Machine-learning estimates, not calculations

compound; space group; system; method; remark; result
β-Ga2O3; -; defect pair of Cd replacing Ga and Mg replacing Ga; ML-estimated DFT-HSE06; shallow levels aren't counted; acceptor ionization energy (0/−) 1.04 eV
SiC; P63mc; H migration by the vacancy mechanism, 4H, on C's site, paired with a vacancy of C, charge -2; estimated DFT-r2SCAN; -; migration barrier 3.28 eV
zinc-blende InP; F-43m; defect pair of B replacing In and Cl replacing P; ML-DFT-HSE06; shallow levels aren't counted; (2+/0) charge transition level above the VBM 1.05 eV
quartz (SiO2); P3221; defect pair of Nb replacing Si and Zr replacing Si; ML-estimated DFT-HSE06; -; association energy ((Nb_{Si}–Zr_{Si})^{+} formed from Nb_{Si}^{+} + Zr_{Si}^{0}, positive means attraction) 0.13 eV
Cu2O; Pn-3m; defect pair of Na replacing Cu and Sc replacing Cu; ML-DFT-HSE06; -; association energy ((Na_{Cu}–Sc_{Cu})^{+} formed from Na_{Cu}^{0} + Sc_{Cu}^{+}, positive means attraction) 0.22 eV
monoclinic HfO2; P21/c; defect pair of Mo replacing Hf and Zr replacing Hf; surrogate DFT-HSE06; -; association energy ((Mo_{Hf}–Zr_{Hf})^{3-} formed from Mo_{Hf}^{3-} + Zr_{Hf}^{0}, positive means attraction) 0.05 eV
cubic AlAs; -; defect pair of interstitial Co and interstitial vanadium; ML-DFT-HSE06; shallow levels aren't counted; (3+/2+) charge transition level above the VBM 0.23 eV
h-BN; P63/mmc; defect pair of In replacing B and Mg replacing B; estimated DFT-HSE06; -; association energy ((In_{B}–Mg_{B})^{-} formed from In_{B}^{0} + Mg_{B}^{-}, positive means attraction) 0.27 eV
zinc-blende ZnTe; F-43m; vacancy-mediated Be diffusion on the Zn sublattice, q = -2; ML-predicted DFT-r2SCAN; -; migration barrier 1.48 eV
La2O3; P-3m1; Ta migration by the vacancy mechanism, hexagonal, on La's site, paired with a vacancy of La, charge -1; ML-predicted DFT-HSE06; -; migration barrier 1.87 eV
bixbyite Sc2O3; Ia-3; interstitial F diffusion, q = +1; estimated DFT-HSE06; -; migration barrier 2.74 eV
w-AlN; -; defect pair of Be replacing Al and a N self-interstitial; ML-predicted DFT-HSE06; -; association energy (Fermi level at the conduction band minimum, positive means attraction) -1.13 eV
wurtzite ZnO; -; defect pair of O on the Zn site and S replacing O; surrogate DFT-HSE06; shallow levels aren't counted; (−/2−) charge transition level above the VBM 2.48 eV
zinc-blende GaAs; -; defect pair of Sc replacing Ga and Sc replacing Ga; estimated DFT-HSE06; -; association energy (neutral defects, positive means attraction) 0 eV
zinc-blende ZnS; F-43m; defect pair of Al replacing Zn and interstitial O; ML-estimated DFT-HSE06; -; association energy (neutral defects, positive means attraction) 0.81 eV
theta-Al2O3; C2/m; As on O's site next to F on O's site; ML-predicted DFT-HSE06; shallow levels aren't counted; (3+/2+) charge transition level above the VBM 0.74 eV
monoclinic ZrO2; -; defect pair of N replacing O and interstitial C; ML-DFT-HSE06; -; association energy ((N_{O}–C_{i})^{3-} formed from N_{O}^{-} + C_{i}^{2-}, positive means attraction) -0.26 eV
rutile GeO2; P42/mnm; defect pair of Nb replacing Ge and interstitial Fe; ML-DFT-HSE06; shallow levels aren't counted; (4+/3+) charge transition level above the VBM 0.31 eV
2H-WSe2; P63/mmc; N on Se's site next to Si on Se's site; ML-DFT-HSE06; -; association energy (neutral defects, positive means attraction) 0.59 eV
c-Si; -; defect pair of a substitutional Ag dopant and interstitial Cr; ML-predicted DFT-HSE06; -; association energy (neutral defects, positive means attraction) 1.76 eV
diamond-cubic Ge; Fd-3m; vacancy-mediated Si diffusion on the Ge sublattice, q = -1; ML-estimated DFT-r2SCAN; -; migration barrier 1 eV
bixbyite In2O3; Ia-3; defect pair of C replacing O and interstitial Cu; ML-DFT-HSE06; -; association energy ((C_{O}–Cu_{i})^{5+} formed from C_{O}^{4+} + Cu_{i}^{+}, positive means attraction) -1.1 eV
InGaZnO4; P2/m; defect pair of Ta replacing In and a missing Ga atom, an ordered alloy; surrogate DFT-HSE06; -; association energy (neutral defects, positive means attraction) 4.32 eV
HfZrO4; Pc; defect pair of Sb replacing Zr and Y replacing Zr, an ordered alloy; estimated DFT-HSE06; shallow levels aren't counted; (+/0) charge transition level above the VBM 0.48 eV